1. Ca3N2 (space group R-3c): ML-r2SCAN r2SCAN electronic dielectric constant 6.03
2. La2HfN2Se2 (space group I4/mmm): ML-r2SCAN high-frequency dielectric constant 8.8
3. Ga5C3N (space group P63/mmc): ML-r2SCAN high-frequency dielectric constant 8.1
4. FrRbS (space group Pnma): ML-HSE06 high-frequency dielectric constant 3.60
5. Cs3Ga2F9 (space group P63/mmc): ML-r2SCAN r2SCAN electronic dielectric constant 2.17
6. KMoO2(PO3)3 (space group C2): ML-r2SCAN high-frequency dielectric constant 2.89
7. CaGeSi2O6 (space group C2/c): ML-HSE06 high-frequency dielectric constant 3.08
8. CdTe (space group P3221): ML-r2SCAN and r2SCAN+rVV10 high-frequency dielectric constant 10.2
9. V2Cr3Ge6PO18 (space group P-3): ML-r2SCAN+U and HSE06 high-frequency dielectric constant 3.80
10. GeGa2O4 (space group Ama2): ML-r2SCANh high-frequency dielectric constant 3.36
11. Na4Ta2Cu2MoSe11 (space group P-1): ML-HSE06 high-frequency dielectric constant 5.92
12. Sr2IrNbO6 (space group Fm-3m): ML-r2SCAN r2SCAN electronic dielectric constant 6.45
13. AlGe4O9 (space group Pbcm): ML-r2SCANh high-frequency dielectric constant 3.37
14. SrZrSeS2 (space group Pnma): ML-r2SCAN high-frequency dielectric constant 8.1
15. Ho2Te2Se (space group Cc): ML-r2SCAN r2SCAN electronic dielectric constant 8.1
16. MnSiS4 (space group C2/m): ML-HSE06 high-frequency dielectric constant 9.8
17. SrZr2O5(SeO3)2 (space group P-1): ML-r2SCAN and r2SCAN+rVV10 high-frequency dielectric constant 3.24
18. BaZnO2 (space group P-3m1): ML-r2SCAN high-frequency dielectric constant 3.78
19. MgSnSb2 (space group Pna21): ML-HSE06 high-frequency dielectric constant 10.8
20. Cs2InGaTe4 (space group P21): ML-HSE06 high-frequency dielectric constant 5.36
21. BaTeO4 (space group Pbcn): ML-HSE06 high-frequency dielectric constant 3.08
22. Fe(SeO4)F (space group P-3m1): ML-r2SCAN+U and HSE06 high-frequency dielectric constant 3.27
23. NaSr5GeSe5 (space group P2): ML-r2SCAN r2SCAN electronic dielectric constant 5.48
24. Cs3PaU2O9 (space group P-3m1): ML-HSE06 high-frequency dielectric constant 4.17